A fitted model's guesses for possibly hypothetical materials (not first-principles results)

We ran ML-HSE06 on a La substitutional on Hg in Mg2HgS3 (magnesium mercury sulfide) in Fdd2, orthorhombic (remark: further charges may be stable) and found that its (+/0) thermodynamic transition level above the valence band edge is 2.71 eV.

When Mo on Ta's site in CaBi2Ta2O9 in Cmc21 is calculated with ML-r2SCAN with HSE06 band edges (remark: further charges may be stable), the (+/0) thermodynamic transition level above the valence band edge is 2.89 eV.

We ran ML-HSE06 on a vanadium substitutional on Be in KLiBe2As2 (potassium lithium beryllium arsenide) in P-3m1, trigonal (remark: further charges may be stable) and found that its (+/0) thermodynamic transition level above the valence band edge is 0.49 eV.

We ran ML-HSE06 on a S substitutional on Sb in CaAgSb (calcium silver antimonide) in Pnma, orthorhombic (remark: further charges may be stable) and found that its (+/0) thermodynamic transition level above the valence band edge is 0.33 eV.

When a Cl substitutional on O in C1 K2 O3 in C2/c, monoclinic is calculated with ML-HSE06 (remark: further charges may be stable), the (+/0) thermodynamic transition level above the valence band edge is 2.90 eV.

We ran ML-HSE06 on a Cl substitutional on O in C6H12O2 in P-1, triclinic (remark: further charges may be stable) and found that its (+/0) thermodynamic transition level above the valence band edge is 2.69 eV.

We ran ML-r2SCAN with HSE06 band edges on interstitial O in CaMg5Ta2O2N6 in Imm2 (remark: further charges may be stable) and found that its (+/0) thermodynamic transition level above the valence band edge is 0.28 eV.

When interstitial Sc in GdScO3 in R-3c is calculated with ML-HSE06 (remark: further charges may be stable), the (+/0) thermodynamic transition level above the valence band edge is 5.15 eV.

We ran ML-HSE06 on a B interstitial in B1 Li1 S2 in Pna21, orthorhombic (remark: further charges may be stable) and found that its (+/0) thermodynamic transition level above the valence band edge is 2.28 eV.

We ran ML-DD-RSH-CAM on a N-on-Si antisite in N8 Si5 Sr2 in Pmn21, orthorhombic (remark: further charges may be stable) and found that its (+/0) thermodynamic transition level above the valence band edge is 1.58 eV.

We ran ML-DD-RSH-CAM on a Cl substitutional on O in TiO2 (titanium oxide) in Pbcn, orthorhombic (remark: further charges may be stable) and found that its (+/0) thermodynamic transition level above the valence band edge is 4.03 eV.

We ran ML-r2SCAN with HSE06 band edges on W on Nb's site in NbO(AsO4) in Pna21 (remark: further charges may be stable) and found that its (+/0) thermodynamic transition level above the valence band edge is 3.60 eV.

We ran ML-HSE06 on an As substitutional on O in B1 Br1 O3 Pb2 in P321, trigonal (remark: further charges may be stable) and found that its (+/0) thermodynamic transition level above the valence band edge is 1.76 eV.

We ran ML-r2SCAN+rVV10 with HSE06 band edges on a Cr substitutional on Cu in Au1 Cd1 Cu1 Ge1 S4 in I-4, tetragonal (remark: further charges may be stable) and found that its (+/0) thermodynamic transition level above the valence band edge is 1.09 eV.

When a K substitutional on Ba in Ba1 Ga2 O8 Po2 in C2/c, monoclinic is calculated with ML-DD-RSH-CAM (remark: further charges may be stable), the (+/0) thermodynamic transition level above the valence band edge is 0.88 eV.

When a Br substitutional on Se in Ag1 S1 Sc1 Se1 in Cm, monoclinic is calculated with ML-r2SCAN+rVV10 with HSE06 band edges (remark: further charges may be stable), the (+/0) thermodynamic transition level above the valence band edge is 1.63 eV.

When a Se-on-Cd antisite in ZnCd3Se4 (zinc cadmium selenide) in I-42m, tetragonal is calculated with ML-HSE06 (remark: further charges may be stable), the (+/0) thermodynamic transition level above the valence band edge is 0.48 eV.

When a Zr substitutional on Cu in CuAuIn2S4 (copper gold indium sulfide) in Fmm2, orthorhombic is calculated with ML-HSE06 (remark: further charges may be stable), the (+/0) thermodynamic transition level above the valence band edge is 1.71 eV.

We ran ML-HSE06 on a Cl substitutional on Te in sulvanite-type Cu3TaTe4 (remark: further charges may be stable) and found that its (+/0) thermodynamic transition level above the valence band edge is 1.20 eV.

When Te on Mg's site in Mg8TeSe7 in F-43m is calculated with ML-r2SCAN with HSE06 band edges (remark: further charges may be stable), the (+/0) thermodynamic transition level above the valence band edge is 0.96 eV.

When As on S's site in CdPtS2 in Pna21 is calculated with ML-HSE06 (remark: further charges may be stable), the (+/0) thermodynamic transition level above the valence band edge is 0.23 eV.

When interstitial P in Ga7AlP8 in F-43m is calculated with ML-HSE06 (remark: further charges may be stable), the (+/0) thermodynamic transition level above the valence band edge is 0.94 eV.

We ran ML-HSE06 on a Cl substitutional on O in Ra2CuWO6 (radium copper tungsten oxide) in I4/mmm, tetragonal (remark: further charges may be stable) and found that its (+/0) thermodynamic transition level above the valence band edge is 2.50 eV.

When O vacancy in Sr3CaO4 in Cmmm is calculated with ML-HSE06 (remark: further charges may be stable), the (+/0) thermodynamic transition level above the valence band edge is 3.94 eV.